Output of a DFT surrogate for materials that may not exist:

Crystal; Symmetry; Theory; g(EF) [per eV per atom]
Ta6MoPt5; #65; ML-r²SCAN; 0.676
Th2NiPt; #11; ML-r²SCAN; 0.73